A fitted model's guesses for real and hypothetical materials (not first-principles results)

With ML-r²SCAN+rVV10, we obtain for K2NiC25N(SbF6)F4 (space group P1) a G of 58 GPa.
Calculations on V2N3 (space group Pnma) with ML-DFT-r2SCAN yield a G of 158 GPa.
With ML-DFT-r2SCAN, we obtain for GdP3 (space group R-3m, rhombohedral) a G of 39.1 GPa.
With ML-DFT-r2SCAN, we obtain for Sr8Si9Ge3Ir12Pd4Au4 (space group Imm2, orthorhombic) a G of 57 GPa.